A fitted model's guesses for possibly hypothetical materials (not simulated directly)

interface between Cu3Au(111) and K-terminated cubic perovskite-structured potassium magnesium fluoride (001) / ML-r2SCAN+rVV10 (remark: this method failed a lab check) / interfacial cleavage energy 0.32 J/m^2
In9Ag2Ca3 (space group Pmmm) / ML-r2SCAN / compression modulus 49.4 GPa
lanthanum bismuthide (100)/thallium indium disulfide (0001) interface / ML-r2SCAN+rVV10 (remark: this method failed a lab check) / work of separation (WoS) 0.34 J/m^2
CrPbO4 (space group I41md), neutral Cr vacancy, Cr-rich / ML-r2SCAN+U / defect formation enthalpy ΔH_f 9.36 eV
picotpaulite (Fe2TlS3) / ML-r2SCAN (remark: without LO-TO splitting) / top zone-centre optical mode 395 cm^-1
BaHf0.25Ti0.75O3/LaScO3 on LaAlO3(001) / an ML model of a dielectric-dependent hybrid + SOC (remark: this method failed a lab check) / CBO (LaScO3 relative to BaHf0.25Ti0.75O3) 2.74 eV
amorphous Sc38.3Ti5.2O33.9N22.6 / ML-r2SCAN+rVV10 (remark: a learned potential made the glass) / ΔE_f -2.92 eV atom⁻¹
amorphous Hf2La2O7 on monolayer MoSe2 / ML-r2SCAN with hybrid band edges (remark: a learned potential made the glass; this method failed a lab check) / electron barrier height 3.00 eV
Rb2AgBrF8 (space group Immm) / ML-r2SCAN / ΔH_f -1.82 eV atom⁻¹
CoLu2O4 (110) surface (space group I4/mmm) / ML-r2SCAN / γ_surf 1.04 J/m^2
amorphous silicon titanium aluminum oxide (Si0.53Ti0.29Al0.18O1.91) / an ML model of a learned potential / density (d) 2.64 g/cm3
InBe2Si2N5 (space group P2/m) / ML-r2SCAN / ΔH_f -0.98 eV atom⁻¹
amorphous Cr96F4 at 3.152 g/cm³ / ML-r2SCAN+rVV10 (remark: a learned potential made the glass) / Young modulus 292 GPa
amorphous lanthanum niobium oxide (La0.66Nb0.34O1.84) / ML-r2SCAN with HSE06's shift (remark: a learned potential made the glass; this method failed a lab check) / estimated Tauc-plot optical bandgap 4.70 eV
TlIn2Ga2O10V (space group P-1) / ML-r2SCAN+rVV10 / estimated E_g 2.29 eV
hafnium triselenide (001)/barium zirconate (100) interface / ML-r2SCAN+rVV10 (remark: this method failed a lab check) / work of separation (WoS) 0.44 J/m^2